At the ML-r2SCAN level, a (110)-oriented Mn4Ir7Ge6 surface (space group Im-3m, no. 229) shows a WF of 4.54 eV.
At the ML model of a learned potential level, amorphous La2O3/Y2O3-doped SiO2 (13.8 mol% La2O3 and 6 mol% Y2O3) shows a dens. of 3.54 g/cm³.
At the ML-r2SCAN level, a dilute La solute in Cr (space group Im-3m) shows a dissolution energy from the elemental solute of 4.81 eV.
At the ML-r2SCAN with HSE06 band edges level, the WRh3–InAlP2(001) interface (remark: this method failed a lab check) shows a Schottky barrier to the conduction band of 1.14 eV.
According to ML-r2SCAN, B-doped Ir at 800 K has a free energy of grain boundary segregation of -1.61 eV.
According to ML-HSE06+SOC, a GaSb0.75As0.25/GaAs heterostructure on InP(001) (remark: this method failed a lab check) has a barrier height for electrons going from GaAs0.25Sb0.75 to GaAs of -0.40 eV.
At the ML-r2SCAN+rVV10 level, Sr5Ca4MgTe10 (space group P-1) shows an estimated Eg of 2.14 eV.
According to ML-r2SCAN+rVV10, Te5Ga4Bi5 (space group R3m, no. 160) has a bulk modulus of 28.2 GPa.
At the ML-r2SCAN level, Cu4AuSi (space group Cmmm) shows a bulk modulus of 160 GPa.
At the ML-r2SCAN level, ordered GeSe0.8S0.2 (space group Cm, no. 8) shows an ε∞ (r2SCAN) of 18.8.
According to ML-r2SCAN, LaRhPdIn (space group P-3m1, no. 164) has an intraband plasma frequency of 4.00 eV.
At the ML-r2SCAN level, K2Nd2Er2Cu3Au3Se10 (space group Cmcm, no. 63) shows a shear modulus μ of 25.2 GPa.
According to ML-r2SCAN, amorphous Hf67Al25Ba8 oxynitride with 29% N (remark: a learned potential made the glass) has a static relative permittivity of 18.0.
At the ML-HSE06 level, La4Zr3O12 (space group R-3, no. 148) shows an estimated Eg of 5.67 eV.
At the ML-r2SCAN level, a (001)-oriented Cs2Ti2O5 surface (space group C2/m, no. 12) shows a surface energy per unit area of 0.28 J/m².
According to ML-RPBE, a (010)-oriented Sr2AgGe3 surface (space group Fmmm, no. 69) has a RPBE adsorption energy of N of 0.74 eV.